Ta5Cu4Te2Se8S2 [P31m]
functional: ML-r²SCAN
vibrational free energy (50 K): 30 meV/atom

C22H24N4MgO8 [P-1]
functional: ML-r2SCAN+rVV10
density: 1.5 g/cm³

Ta5Ru4Cr [P4/mmm]
functional: ML-r²SCAN
elastic constant (C13): 188 GPa

Tb5Al3Tc2 [Cmcm]
functional: ML-r²SCAN
hydrostatic bulk modulus: 77 GPa

Tc5CuSb [P4/mmm]
functional: ML-r²SCAN
lead of parallel spins over the best other order: -3 meV per magnetic atom

AlInGe3Te2Se6 [P21]
functional: ML-r2SCAN + SOC
valence spin splitting: 36.8 meV

Ta5Mn3Nb6Cr10 [R-3m]
functional: ML-r²SCAN
width of hyperbolic range: 0.00 eV

BaSr3Re4S3O9 [P-31c]
functional: ML-r²SCAN
estimated gap slope with log volume: 0.6 eV

ZrTiCr2Fe2 [Cm]
functional: ML-r²SCAN
lowest plasma frequency: 1.8 eV

Y5Ru2Rh [I4/mcm]
functional: ML-r²SCAN
width of hyperbolic range: 0.00 eV

La6Ag2Zn [P-3m1]
functional: ML-r²SCAN
net moment: 0.03 μB/atom

HgGa2WAs4 [I-42m]
functional: ML-HSE06+D3
net moment: 0.00 μB/atom